ML-r2SCAN+rVV10 gives a-Si$_{0.59}$La$_{0.27}$B$_{0.14}$O$_{1.795}$ (remark: a learned potential made the glass) a density of 3.6 g/cm³.